Within ML-DFT-r2SCAN, Na4Ga3Ge3O12Cl sodalite is found to have an ε_elec from r2SCAN of 2.47. tetragonal ZnReGeO2N2 [P-4m2] was studied in ML-DFT-r2SCAN, where its ε_elec from r2SCAN equals 6.37. tetragonal Be4Sb2Te3 [P-4m2] was studied in ML-DFT-r2SCAN, where its high-frequency relative permittivity equals 8.6. Within ML-r²SCAN+U and HSE06, tetragonal chromium zirconium tantalum oxide (CrZrTaO6) [P4_2nm] is found to have a high-frequency relative permittivity of 4.78.